Bi2S3 [P-3m1], evaluated at temperature T = 300 K; ML-r2SCAN+rVV10; four phonon percent of heat carrying phonons scattering 8.4